Machine-learning estimates, not calculations

{"compound": "film of TiB2(10-11) on monoclinic Ga2O3(100)", "method": "ML-predicted r2SCAN+rVV10", "remark": "this method failed a lab check: work of separation", "work of separation [J/m²]": 1.15}